Learned estimates of DFT results for known or invented materials (not calculations)

We ran ML-DFT-LDA on the (112) surface of TiPtSi (space group Pnma) and found that its E_surf is 2.33 J m-2.
When a Fd3̄m zinc rhodium oxide (111)/Pnma yttrium fluoride (101) heterostructure is calculated with ML-r²SCAN+rVV10 with HSE06 band edges, the valence band discontinuity ΔEv (positive if higher in ZnRh₂O₄) is 4.98 eV.
When La₂AlWN₅ (space group P4₂/mbc, No. 135) is calculated with ML-HSE, the predicted energy band gap is 1.53 eV.
When Sn migration by the vacancy mechanism in YSn2 (space group I41/amd) (path: the easiest) is calculated with ML-r²SCAN on a learned potential's paths, the migration energy ΔEm is 0.30 eV.
We ran an ML model of the study of a defect (r²SCAN, against HSE06's band edges) on interstitial In in Ag3SbS4 (space group Pmn21) (remark: further charges may be stable) and found that its defect formation energy at mid-gap under the most favorable growth conditions is 1.96 eV.
We ran ML-r²SCAN on a (131)-oriented KAg₃Ru₂(SO₄)₆ surface (space group P1̄, No. 2) and found that its ionization potential is 6.51 eV.
When RbSc2Hf5N8 (space group P63/mmc) is calculated with ML-r²SCAN, the shear modulus μ is 123 GPa.
We ran ML-r²SCAN on SiFeZn₆ (space group Pmm2, No. 25) and found that its shear modulus μ is 49 GPa.